# Machine-learning estimates for known or invented materials (not simulated directly)

Calculations on Y8Hf3Zr9O36 [Pmmn] with ML-DFT (r2SCAN) yield an incompressibility of 187 GPa.
Calculations on Zr6Ni7Sn6 [C222] with ML-DFT (r2SCAN) yield an incompressibility of 135 GPa.
With ML-r2SCAN+rVV10, we obtain for YTa3TiNb3B7 [P2/m] an incompressibility of 228 GPa.
Calculations on Ce3SeBr4Cl3 [P3m1] with ML-r2SCAN+rVV10 yield an incompressibility of 22 GPa.
With ML-DFT (r2SCAN), we obtain for Ba5Ge5Se6S4 [P1] an incompressibility of 31 GPa.
Calculations on RbScTe2 [R-3m] with ML-r2SCAN+rVV10 yield an incompressibility of 35 GPa.
With ML-DFT (r2SCAN), we obtain for Ba3In4O9 [R3] an incompressibility of 115 GPa.
With ML-r2SCAN+rVV10, we obtain for Sr2GaPd [Amm2] an incompressibility of 36 GPa.
Calculations on MgMn6P4 [P-6m2] with ML-DFT (r2SCAN) yield an incompressibility of 94 GPa.
Calculations on ScHf6N8 [P63] with ML-DFT (r2SCAN) yield an incompressibility of 235 GPa.
With ML-r2SCAN+rVV10, we obtain for Pr2AgO [P-421m] an incompressibility of 77 GPa.
Calculations on NiCo3O8 [C2/m] with ML-r2SCAN+U yield an incompressibility of 83 GPa.
With ML-DFT (r2SCAN), we obtain for CaNiAl [Pnma] an incompressibility of 69 GPa.
Calculations on CaPd2Ge5 [P4/mmm] with ML-DFT (r2SCAN) yield an incompressibility of 87 GPa.
With ML-DFT (r2SCAN), we obtain for La3Sc3Ni8Te8 [I-4m2] an incompressibility of 87 GPa.
Calculations on In4Ga3B3As6S6 [Aea2] with ML-DFT (r2SCAN) yield an incompressibility of 52 GPa.
With ML-DFT (r2SCAN), we obtain for InRu16Zn2Si [C2/m] an incompressibility of 262 GPa.
With ML-DFT (r2SCAN), we obtain for VMo2Cr [F-43m] an incompressibility of 205 GPa.
With ML-r2SCAN+rVV10, we obtain for SnSe [P21/c] an incompressibility of 26 GPa.
With ML-r2SCAN+U, we obtain for Ca5VCr2P4O20 [P-3m1] an incompressibility of 127 GPa.
Calculations on CaAl3NOF12 [R3m] with ML-r2SCAN+rVV10 yield an incompressibility of 60 GPa.
Calculations on Zr3Mn2Bi2B2Ir5 [I-43m] with ML-DFT (r2SCAN) yield an incompressibility of 173 GPa.
Calculations on Rb4Zr5SnPbO16 [C2] with ML-r2SCAN+rVV10 yield an incompressibility of 77 GPa.
With ML-DFT (r2SCAN), we obtain for Nb2PtOs3 [P-3m1] an incompressibility of 308 GPa.
Calculations on CuIn2HfC2O4F12 [C2/c] with ML-r2SCAN+rVV10 yield an incompressibility of 53 GPa.
Calculations on CeTi2N4 [Pnma] with ML-r2SCAN+rVV10 yield an incompressibility of 225 GPa.
With ML-DFT (r2SCAN), we obtain for Lu6CdSnO12 [R3] an incompressibility of 160 GPa.
With ML-DFT (r2SCAN), we obtain for Cd2CrH4 [C2/c] an incompressibility of 54 GPa.
Calculations on ZrTaRu2SbTe [P-4m2] with ML-DFT (r2SCAN) yield an incompressibility of 170 GPa.
With ML-r2SCAN+rVV10, we obtain for SrSiSb [P-6m2] an incompressibility of 45 GPa.
Calculations on PbTi2S6 [P-31m] with ML-r2SCAN+rVV10 yield an incompressibility of 40 GPa.
Calculations on Ba7Br2F12 [P-6] with ML-DFT (r2SCAN) yield an incompressibility of 51 GPa.